Formula; Space group; Method; Result
calcium yttrium telluride CaY₂Te₄; No. 10; ML-r2SCAN meta-GGA; electronic permittivity by r2SCAN 7.19
film of Sb on AlAs(001); -; ML-r2SCAN meta-GGA; interface energy 0.73 J/m²